{"formula": "Pd8Al2Si", "sg": "C2/m", "xc": "ML-r2SCAN meta-GGA", "intraband plasma frequency [eV]": 4.91}
{"formula": "BaCuPd2F8", "sg": "P-1", "xc": "ML-r2SCAN meta-GGA", "effective mass of electrons [mₑ]": 18.4}
{"formula": "amorphous SiO2/HfO2 with a mixed-oxide dipole layer (50% Rb, 50% Gd)", "xc": "ML-r2SCAN meta-GGA", "remark": "a learned potential made the glass; this method failed a lab check; the HfO2 is largely crystalline", "shift in threshold voltage [V]": -1.235}
{"formula": "glassy SiSrTaOxNy (Si:Sr:Ta = 71:17:12, O:N = 62:38)", "xc": "ML-r2SCAN meta-GGA", "remark": "a learned potential made the glass", "estimated band gap E_g including band-tail states [eV]": 2.70}
{"formula": "KNaZnSe2", "sg": "C2/c", "xc": "ML-r²SCAN+rVV10", "effective mass of electrons [mₑ]": 0.231}
{"formula": "ZnS2O5", "sg": "Pbcn", "case": "interstitial H atom (H_i), at the allowed chemical potentials that minimize its formation energy", "xc": "ML-r²SCAN with HSE06 band edges", "remark": "further charges may be stable", "defect formation energy at mid-gap [eV]": 1.48}
{"formula": "Eu2VZnSn2", "sg": "P-6m2", "xc": "ML-r2SCAN meta-GGA", "estimated E_g [eV]": 0.00}
{"formula": "spodumene (LiAlSi2O6)", "case": "Nb dopant on an Al site (NbAl)", "xc": "ML-r²SCAN with HSE06 band edges", "remark": "further charges may be stable", "(0/-) acceptor level above the valence band [eV]": 6.17}
{"formula": "SrMg3Zr4Sb2", "sg": "I4/mmm", "xc": "ML-r²SCAN+rVV10", "formation energy [eV atom⁻¹]": -0.43}
{"formula": "LaAu2Sc", "sg": "P4mm", "xc": "ML-r2SCAN meta-GGA", "formation energy [eV atom⁻¹]": -0.78}
{"formula": "Sr2Zr9As7Pd3", "sg": "P-3", "xc": "ML-r²SCAN, from the Fermi surface", "⟨ħω_p⟩ [eV]": 2.11}
{"formula": "KNbO3/LaInO3 on LaScO3(001)", "xc": "an ML model of a dielectric-dependent hybrid + spin-orbit coupling", "remark": "this method failed a lab check", "conduction band offset (LaInO3 relative to KNbO3) [eV]": 2.03}
{"formula": "Ba3Pt2In3", "sg": "Cmcm", "xc": "ML-r2SCAN meta-GGA", "estimated E_g [eV]": 0.00}
{"formula": "88.7In2O3-11.3GeO2 glass (mol%)", "xc": "ML-r2SCAN meta-GGA", "remark": "a learned potential made the glass", "static dielectric constant ε_0": 15.7}
{"formula": "glassy Zr0.64Ta0.28Al0.08O2.1", "xc": "ML-r²SCAN with HSE06's shift", "remark": "a learned potential made the glass; this method failed a lab check", "estimated optical band gap (Tauc) [eV]": 4.90}
{"formula": "MgSc2Se4", "sg": "Cm", "case": "(010) surface, from the bulk band edges", "xc": "ML-r2SCAN meta-GGA", "valence band maximum below the vacuum level [eV]": 5.72}
{"formula": "Hg4ZnS5", "sg": "I-4m2", "case": "Zn-on-S antisite (ZnS), at the allowed chemical potentials that minimize its formation energy", "xc": "ML-r²SCAN with HSE06 band edges", "remark": "further charges may be stable", "defect formation energy at mid-gap [eV]": 0.56}
{"formula": "K7Ni5S10", "sg": "C2/c", "xc": "ML-r²SCAN+rVV10", "estimated E_g [eV]": 0.33}
{"formula": "ScAg7Zn2Sb2", "sg": "Cmmm", "xc": "ML-r2SCAN meta-GGA", "formation energy [eV atom⁻¹]": -0.10}
{"formula": "Li2AsF", "sg": "P63/mmc", "xc": "ML-r²SCAN+rVV10", "formation energy [eV atom⁻¹]": -1.84}
{"formula": "KNaHgTe", "sg": "F-43m", "xc": "ML-HSEsol", "high-frequency relative permittivity": 7.49}
{"formula": "orthorhombic TaVO5(100)/tetragonal BaTiO3(210)", "xc": "ML-r²SCAN+rVV10", "remark": "this method failed a lab check", "work of separation W_sep [J m⁻²]": 1.25}
{"formula": "BiZnGa3", "sg": "P3m1", "xc": "ML-r2SCAN meta-GGA", "estimated E_g [eV]": 0.00}
{"formula": "tetragonal Mo5Si3(100)/rhombohedral Bi4Te3(10-11) interface", "xc": "ML-r²SCAN+rVV10 with HSE06 band edges", "remark": "this method failed a lab check", "n-type Schottky barrier [eV]": 0.09}